Surrogate-model predictions

Within surrogate HSE06, the 1NN complex of one C atom in place of a host N atom with the N interstitial in hexagonal GaN is found to have a defect-pair binding energy for C_N(-1) + N_i(0) → C_N–N_i(-1) of 0.4 eV. Within ML-estimated HSE06, a nearest-neighbor pair of a vacant Al site and a Ga_As substitution in B3 AlAs (remark: shallow levels aren't counted) is found to have a thermodynamic charge transition level (+1/0) from the valence band of 0.4 eV. Interstitial Sc carrying total charge +3 in Y2O3 (Ia-3) (bixbyite) was studied in ML-predicted r2SCAN, where its migration enthalpy equals 1.7 eV. Within estimated r2SCAN, the -1 state of Mo substituting Zn and migrating via a Zn vacancy in zinc-blende ZnS is found to have a long-range migration barrier of 1.7 eV. Within ML-predicted HSE06, interstitial Li next to interstitial Li in diamond cubic Si is found to have a complex binding energy for total charge 0 of -0.03 eV. Hf at a site normally held by Mg as a nearest neighbour of S occupying one O site in rock-salt MgO was studied in ML-predicted HSE06, where its binding energy of the neutral pair equals 0.48 eV. A complex of a vanadium interstitial defect and a manganese substitutional on tungsten in 2H-WSe2 was studied in surrogate HSE06, where its Eb (Fermi level in the middle of the gap, positive = bound) equals 0.75 eV. A nearest-neighbor pair of tungsten substituting for titanium and tin at a titanium site in rutile TiO2 was studied in ML-predicted HSE06, where its binding energy (positive if they attract) (Fermi level at mid-gap) equals 0.02 eV. Re_Ca–V_Ca pair in the +1 charge state in CaF2 (fluorite-type) was studied in ML-predicted r2SCAN, where its energy barrier for diffusion (excluding formation) equals 3.03 eV. Sc occupying one Zr site immediately neighbouring one C atom in an interstitial position in monoclinic ZrO2 was studied in ML-predicted HSE06 (remark: shallow levels aren't counted), where its transition level below conduction band (-2/-3) equals 1.33 eV. Within ML-HSE06, Be at a site normally held by Ga as a nearest neighbour of Si on the O sublattice in β-Ga2O3 is found to have a binding energy, neutral complex from neutral partners of 2.05 eV. The I_O-Si_O complex in rhombohedral LaAlO3 (R-3c) was studied in surrogate HSE06 (remark: shallow levels aren't counted), where its transition level below conduction band (+1/0) equals 2.01 eV.